amorphous SiO₂–W₃Ba interface
functional: ML-r2SCAN meta-GGA
remark: a learned potential made the glass; this method failed a lab check
gate electrode EWF: 2.91 eV

amorphous Zr81B19
functional: ML-r2SCAN meta-GGA
remark: a learned potential made the glass
mass density (ρ): 6.32 g/cm^3

Tm₃AlO in Pm-3m, cubic
functional: ML-r2SCAN+rVV10
E_form: -1.52 eV atom⁻¹

YAl₃N₄ in Cm, monoclinic, vacancy on the Y sublattice (VY)
functional: ML-r2SCAN with HSE06 band edges
remark: further charges may be stable
(0/1-) level relative to the valence band maximum: 2.15 eV

GeSiOF6 in P1
functional: ML-r2SCAN+rVV10
E_form: -2.92 eV atom⁻¹

Al4SiO8 in Fmm2, at 300 K
functional: ML-r2SCAN meta-GGA
k_L (no isotope scattering): 22.2 W/m·K

amorphous GeₓTi₁₋ₓO₂ (x = 0.7)/single-layer MoS₂
functional: ML-r2SCAN with hybrid band edges
remark: a learned potential made the glass; this method failed a lab check
conduction-edge offset (barrier for electrons): 1.12 eV

GaSBr₇ in Pc, monoclinic, N at the S position (NS)
functional: an ML model of the study of a defect (r2SCAN+rVV10, against HSE06's band edges, with one trapped carrier's self-interaction removed)
remark: further charges may be stable
defect formation enthalpy at mid-gap E_F under the growth conditions most favourable to the defect: 2.59 eV

amorphous Ge46P32Se22
functional: ML-r2SCAN meta-GGA
remark: a learned potential made the glass
static dielectric constant: 20.9

La₆Sb₂Te₃S in C2/m, monoclinic
functional: ML-r2SCAN+rVV10
intraband plasma frequency: 2.82 eV

Cs₃Ir₂H₉ in P6₃/mmc, hexagonal
functional: ML-r2SCANh
E_form: -0.38 eV atom⁻¹

SrLiAsO₄ in Imma, orthorhombic
functional: ML-HSE06 hybrid DFT
predicted bandgap energy: 5.48 eV